Estimated by a model fitted to DFT

Pnma NiGe(001) on Pm-3m HoHg(100) by ML-predicted r²SCAN+rVV10 -> ideal work of separation 3.2 J m⁻²
TaB (010)/MgSe<sub>2</sub> (110) interface by ML-predicted r²SCAN+rVV10 (remark: this method failed a lab check: work of separation) -> ideal work of separation 3.3 J m⁻²
Fdd2 Y3Ge5(011) on Fm-3m Ac(100) by ML-predicted r²SCAN+rVV10 -> ideal work of separation 2.4 J m⁻²
I4/mcm V5Si3(100) on Fm-3m PbTe(100) by ML-predicted r²SCAN+rVV10 (remark: this method failed a lab check: work of separation) -> ideal work of separation 2.3 J m⁻²
Ti<sub>5</sub>Si<sub>3</sub> (0001)/Hf<sub>2</sub>N<sub>2</sub>S (0001) interface by ML-predicted r²SCAN+rVV10 (remark: this method failed a lab check: work of separation) -> ideal work of separation 2.3 J m⁻²
Na (111)/K<sub>2</sub>Te (111) interface by ML-predicted r²SCAN+rVV10 (remark: this method failed a lab check: work of separation) -> ideal work of separation 0.4 J m⁻²
Cu (111)/ScPd<sub>3</sub> (100) interface by ML-predicted r²SCAN+rVV10 -> ideal work of separation 3.4 J m⁻²
YGe (010)/AlB2-type YSi<sub>2</sub> (11-20) interface by ML-predicted r²SCAN+rVV10 -> ideal work of separation 1.6 J m⁻²
Ia-3 AgSbF6(110) on P3221 SiO2(10-11) by ML-predicted r²SCAN+rVV10 -> ideal work of separation 2 J m⁻²
LaRu<sub>2</sub> (111)/ZrMo<sub>2</sub> (111) interface by ML-predicted r²SCAN+rVV10 -> ideal work of separation 4.8 J m⁻²
film of CuPd (110) on orthorhombic perovskite-structured NaTaO<sub>3</sub> (120) by ML-predicted r²SCAN+rVV10 (remark: this method failed a lab check: a work of adhesion's change between two substrates) -> ideal work of separation 0.8 J m⁻²
Hf<sub>3</sub>AlN (001)/Ta<sub>2</sub>B (101) interface by ML-predicted r²SCAN+rVV10 -> ideal work of separation 3.7 J m⁻²
CaTiO<sub>3</sub> (001)/Ga<sub>2</sub>AsP (112) [zincblende (110)] interface by ML-predicted r²SCAN+rVV10 -> ideal work of separation 1.3 J m⁻²
FeB (001)/Mo<sub>3</sub>B<sub>2</sub> (100) interface by ML-predicted r²SCAN+rVV10 -> ideal work of separation 3.8 J m⁻²
MoN (10-10)/cubic CsPbBr<sub>3</sub> (100) interface by ML-predicted r²SCAN+rVV10 (remark: this method failed a lab check: work of separation) -> ideal work of separation 1.1 J m⁻²
V<sub>3</sub>B<sub>2</sub> (110)/Li<sub>3</sub>Sb (111) interface by ML-predicted r²SCAN+rVV10 (remark: this method failed a lab check: work of separation) -> ideal work of separation 1.9 J m⁻²
Cmcm YSi(111) on Fm-3m NaBr(110) by ML-predicted r²SCAN+rVV10 (remark: this method failed a lab check: work of separation) -> ideal work of separation 0.5 J m⁻²
ScAl<sub>3</sub> (110)/CrCl<sub>3</sub> (0001) interface by ML-predicted r²SCAN+rVV10 (remark: this method failed a lab check: work of separation) -> ideal work of separation 0.4 J m⁻²
MgSb<sub>2</sub>O<sub>6</sub> (101)/CuInS<sub>2</sub> (101) interface by ML-predicted r²SCAN+rVV10 -> ideal work of separation 0.8 J m⁻²
YSi (111)/PdCoO<sub>2</sub> (0001) interface by ML-predicted r²SCAN+rVV10 -> ideal work of separation 4.3 J m⁻²
AgGaTe<sub>2</sub> (101)/Rb<sub>3</sub>AuO (110) interface by ML-predicted r²SCAN+rVV10 -> ideal work of separation 0.5 J m⁻²
Al (111)/InF<sub>3</sub> (11-20) interface by ML-predicted r²SCAN+rVV10 (remark: this method failed a lab check: work of separation) -> ideal work of separation 1.5 J m⁻²
HfMo<sub>2</sub> (110)/ScGe (001) interface by ML-predicted r²SCAN+rVV10 -> ideal work of separation 3.6 J m⁻²
CoGa<sub>3</sub> (111)/GaSb (111)B interface by ML-predicted r²SCAN+rVV10 (remark: this method failed a lab check: work of separation) -> ideal work of separation 1.5 J m⁻²